{"compound": "Fe11Ta4Sb2As4", "space_group": "#166", "method": "ML-r2SCAN meta-GGA", "compression modulus [GPa]": 140}
{"compound": "indium antimonate (InSbO4)", "space_group": "#63", "method": "ML-r2SCAN+rVV10", "compression modulus [GPa]": 126}
{"compound": "NiCs2C2", "space_group": "#4", "method": "ML-r2SCAN meta-GGA", "compression modulus [GPa]": 27.2}
{"compound": "Zn2FeLa", "space_group": "#63", "method": "ML-r2SCAN meta-GGA", "compression modulus [GPa]": 67}
{"compound": "Mg2TiSi5", "space_group": "#139", "method": "ML-r2SCAN meta-GGA", "compression modulus [GPa]": 96}
{"compound": "NiCu5Au6", "space_group": "Immm", "method": "ML-r2SCAN meta-GGA", "compression modulus [GPa]": 163}
{"compound": "Au5RuLa8", "space_group": "#82", "method": "ML-GGA-PBEsol", "compression modulus [GPa]": 58}
{"compound": "Ba2Ca6Ni", "space_group": "Fm-3m", "method": "ML-r2SCAN meta-GGA", "compression modulus [GPa]": 14.7}